# Output of a DFT surrogate for possibly hypothetical materials

ML-r2SCAN+rVV10 and r2SCAN run on InSiSe3 (space group #162) finished: hole-polaron binding energy Eb = 33 meV
ML-r2SCAN+rVV10 and r2SCAN run on Cu2TeSe3 (space group #2) finished: hole-polaron binding energy Eb = 6.8 meV
ML-r²SCAN run on LuYO3 (space group #194) finished: hole-polaron binding energy Eb = 244 meV
ML-r²SCAN run on Ca4N2Te (space group #12) finished: hole-polaron binding energy Eb = 86 meV
ML-r²SCAN run on Ba2NaZn2P3 (space group P63/mmc) finished: hole-polaron binding energy Eb = 28 meV
ML-r²SCAN run on Y9CdCu2Sn3O21 (space group #2) finished: hole-polaron binding energy Eb = 303 meV
ML-r²SCAN run on Y12Mg16Si2O41 (space group #1) finished: hole-polaron binding energy Eb = 426 meV
ML-r²SCAN run on CaF2-type uranium dinitride finished: hole-polaron binding energy Eb = 36 meV
ML-r²SCAN run on barium zirconium trisulfide (BaZrS3) (space group #62) finished: hole-polaron binding energy Eb = 74 meV
ML-r2SCAN+rVV10 and r2SCAN run on Rb2LiVS4 (space group #70) finished: hole-polaron binding energy Eb = 101 meV
ML-r²SCAN run on AlBi2O4Cl (space group #123) finished: hole-polaron binding energy Eb = 160 meV
ML-r2SCAN+rVV10 and r2SCAN run on MgCdSO (space group #38) finished: hole-polaron binding energy Eb = 103 meV